# Output of a DFT surrogate for real and hypothetical materials

With ML-r2SCAN+rVV10 with HSE06 band edges, we obtain for an interstitial H atom in Hg2HfO4 (Fddd, orthorhombic) (remark: further charges may be stable) a (1+/0) CTL above the VBM of 2.61 eV.
With ML-DFT-r2SCAN, we obtain for amorphous Al2O3-Ta2O5 (molar ratio 93:7) (remark: a learned potential made the glass) an energy of formation (E_form) of -3.09 eV atom⁻¹.
Calculations on the (-112) C15H13FO2 surface (P-1, triclinic) with ML-r2SCAN+rVV10 yield an ionization potential (IP) of 5.62 eV.
With ML-DFT-r2SCAN, we obtain for the (100) surface of LiZnSb (Pnma) an ionization potential (IP) of 3.33 eV.